Surrogate-model predictions

We ran ML-estimated r2SCAN+rVV10 on the CoGe2(110)/BaSiO3(001) interface (remark: this method failed a lab check: work of separation) and found that its work of separation is 0.88 J/m².
When Fm-3m Ag(111) on Im-3m Ir3Ge7(110) is calculated with ML-estimated r2SCAN+rVV10, the work of separation is 1.92 J/m².
When the Ta2Se(001)/NbTe2(10-1) interface is calculated with ML-estimated r2SCAN+rVV10, the work of separation is 0.3 J/m².
We ran ML-estimated r2SCAN+rVV10 on P6322 CaTa4O11(11-20) on P63/mmc K3Bi(10-10) and found that its work of separation is 1.25 J/m².
We ran ML-estimated r2SCAN+rVV10 on Cmcm Nb2B3(010) on C2 Ni5Ge3(100) and found that its work of separation is 4.69 J/m².
When Be(0001) deposited on TiO2(001) (brookite structure) is calculated with ML-estimated r2SCAN+rVV10 (remark: this method failed a lab check: a work of adhesion's change between two substrates), the work of separation is 1.43 J/m².
We ran ML-estimated r2SCAN+rVV10 on Cmcm Pd3S(110) on P63/mmc Ti2GaN(10-10) and found that its work of separation is 2.39 J/m².
We ran ML-estimated r2SCAN+rVV10 on Pm-3m BaSnO3(110) on Pm-3m KMgH3(110) and found that its work of separation is 2.51 J/m².
When P63/mmc Ru(10-10) on R-3m NaInSe2(10-14) is calculated with ML-estimated r2SCAN+rVV10 (remark: this method failed a lab check: work of separation), the work of separation is 1.99 J/m².
We ran ML-estimated r2SCAN+rVV10 on Pm-3m NbO(100) on P4/mmm FePt(101) and found that its work of separation is 3.92 J/m².
When Cu3Au(111) deposited on Sr2TiO4(001) (K2NiF4 structure) is calculated with ML-estimated r2SCAN+rVV10 (remark: this method failed a lab check: a work of adhesion's change between two substrates), the work of separation is 0.91 J/m².
When I-42d CuAlTe2(110) on I4/mcm RbN3(112) is calculated with ML-estimated r2SCAN+rVV10, the work of separation is 0.26 J/m².
When the NaI(110)/LaCrO3(001) interface is calculated with ML-estimated r2SCAN+rVV10, the work of separation is 0.6 J/m².
When the TiAlN2(110) [rock salt (100)]/Ag(100) interface is calculated with ML-estimated r2SCAN+rVV10, the work of separation is 1.37 J/m².
We ran ML-estimated r2SCAN+rVV10 on the V3S(100)/LaOBr(001) interface (remark: this method failed a lab check: work of separation) and found that its work of separation is 0.78 J/m².
When the PdSb2(110)/NdCd(110) interface is calculated with ML-estimated r2SCAN+rVV10, the work of separation is 2.29 J/m².